{"formula": "ZrBi2O4Se (101)", "sg": "P4/mmm, #123", "case": "from the bulk band edges", "xc": "ML-hybrid DFT (HSE06)", "ionization potential (IP) [eV]": 4.9}
{"formula": "Bi5Ag3Ba2 (121)", "sg": "Ibam, #72", "xc": "ML-r²SCAN+rVV10", "work function Φ [eV]": 3.8}